# Values estimated by a neural network for possibly hypothetical materials (not calculations)

ML-r2SCAN shifted to the HSE06 gap+SOC gives CaInF3 (space group R3m) a long-wavelength refractive index of 1.77.
ML-r2SCAN+rVV10 shifted to the HSE06 gap predicts that LuBiSe₃ (space group R3m) has a long-wavelength refractive index of 3.22.
ML-r2SCAN+U shifted to the HSE06 gap predicts that K₃Ga₂UO₆ (space group C2/m) has a long-wavelength refractive index of 1.91.
ML-r2SCAN+rVV10 shifted to the HSE06 gap predicts that Ga₇P₇H₃Cl₃ (space group C2/m) has a long-wavelength refractive index of 2.48.
ML-r2SCAN shifted to the HSE06 gap gives Ca6SiSnAsH (space group P-1) a long-wavelength refractive index of 3.17.
ML-r2SCAN shifted to the HSE06 gap gives Sc₄Hf₃O₁₂ (space group P1̄) a long-wavelength refractive index of 2.02.
ML-r2SCAN shifted to the HSE06 gap predicts that NaLiTi₆O₁₃ (space group Cc) has a long-wavelength refractive index of 2.13.
ML-r2SCAN shifted to the HSE06 gap+SOC gives RbSnBi₇Te₆Se₁₈ (space group Cmc2₁) a long-wavelength refractive index of 4.15.
ML-r2SCAN+rVV10 shifted to the HSE06 gap gives Ba₂SrSnS₄ (space group I4₁/amd) a long-wavelength refractive index of 2.51.
ML-r2SCAN+rVV10 shifted to the HSE06 gap gives ZrTl₄S₂O₂ (space group P2₁2₁2) a long-wavelength refractive index of 2.74.
ML-r2SCAN+rVV10 shifted to the HSE06 gap gives CsUO₃I (space group P2₁/m) a long-wavelength refractive index of 1.99.
ML-r2SCAN shifted to the HSE06 gap predicts that Y2(SO4)3 (space group Pbcn) has a long-wavelength refractive index of 1.530.
ML-r2SCAN+rVV10 shifted to the HSE06 gap gives Pd2S3 (space group Pmmn) a long-wavelength refractive index of 3.11.
ML-r2SCAN+U shifted to the HSE06 gap gives TiGeO₃ (space group R3̄) a long-wavelength refractive index of 2.32.
ML-r2SCAN shifted to the HSE06 gap gives AuScGeS₃ (space group R3m) a long-wavelength refractive index of 3.11.
ML-r2SCAN+U+rVV10 shifted to the HSE06 gap predicts that FeF₆ (space group C2/c) has a long-wavelength refractive index of 1.66.
ML-r2SCAN+rVV10 shifted to the HSE06 gap gives FrRb₃K₄Br₈ (space group R3̄m) a long-wavelength refractive index of 1.61.
ML-r2SCAN+rVV10 shifted to the HSE06 gap predicts that C7H14ClN10O6Sm (space group P-1) has a long-wavelength refractive index of 1.70.
ML-r2SCAN+rVV10 shifted to the HSE06 gap predicts that SnH₆S₂Cl₆ (space group P321) has a long-wavelength refractive index of 1.79.
ML-r2SCAN shifted to the HSE06 gap predicts that KV₂SbO₈ (space group Pnma) has a long-wavelength refractive index of 1.89.
ML-r2SCAN shifted to the HSE06 gap predicts that Gd₃BiO₄Cl₄ (space group Amm2) has a long-wavelength refractive index of 2.04.
ML-r2SCAN+rVV10 shifted to the HSE06 gap predicts that C₁₁H₁₀Nb₂O₆ (space group Pnma) has a long-wavelength refractive index of 1.91.
ML-r2SCAN shifted to the HSE06 gap gives AcScO₂S (space group P1̄) a long-wavelength refractive index of 2.15.
ML-r2SCAN+rVV10 shifted to the HSE06 gap predicts that C₅H₁₂ClN₃O₂ (space group P2₁) has a long-wavelength refractive index of 1.61.